Properties predicted by machine learning for materials that may not exist:

ML-HSE06 run on ZnF2 (Fm-3m), interstitial Zn (remark: further charges may be stable) finished: (+1/0) level relative to the valence band maximum = 6.04 eV
ML-r2SCAN+rVV10 run on amorphous Si54Ni46 oxynitride with 41% N (remark: a learned potential made the glass) finished: mass density = 3.58 g cm⁻³
ML-r2SCAN run on BaCuSn3 (I4mm) finished: room-temperature resistivity = 18.2 uOhm cm
ML-HSE06 run on triclinic Cs4Y2CuF13 (P1) finished: ε_∞ = 2.30
ML-r2SCAN+U run on tetragonal Ca2FeSi2O8 (P4bm) (remark: without LO-TO splitting) finished: highest phonon wavenumber at q = 0 (without LO–TO splitting) = 1073 1/cm
ML-r2SCAN run on orthorhombic Y3In6Cu3BiPd3 (Immm) finished: predicted E_gap = 0.00 eV
ML-r2SCAN run on BiSb/SiO2 (remark: a learned potential made the glass; this method failed a lab check) finished: effective metal work function = 4.02 eV
ML-r2SCAN run on (100) monoclinic Ni4ZnB surface (C2/m) finished: surface formation energy = 2.04 J m-2
ML-PBEsol run on triclinic La17Sc6SbO36 (P1) finished: elastic shear modulus = 46.1 GPa
ML-r2SCAN with HSE06 band edges run on orthorhombic Ti3Sn7O20 (Cmmm), N dopant on an O site, optimal growth conditions for forming the defect (remark: further charges may be stable) finished: defect formation enthalpy with the Fermi energy at midgap = 2.80 eV
ML-r2SCAN+rVV10 run on tetragonal CaO2 (I4/mmm) finished: K_0 = 109 GPa
ML-r2SCAN with HSE06 band edges run on Ru2Si/AlN(0001) metal-semiconductor junction (remark: this method failed a lab check) finished: n-type Schottky barrier = 2.56 eV
ML-HSE06 run on trigonal S (P3121), H interstitial (remark: further charges may be stable) finished: (+1/0) level relative to the valence band maximum = 0.96 eV
ML-r2SCAN run on orthorhombic Mg2HfTaO6 (Pmm2) finished: predicted E_gap = 0.56 eV
ML-r2SCAN run on MgTi5Re3B8C3 (P-6m2) finished: room-temperature resistivity = 47 uOhm cm
ML-HSE06 run on rhombohedral Sc3S2 (R-3c) finished: predicted E_gap = 0.00 eV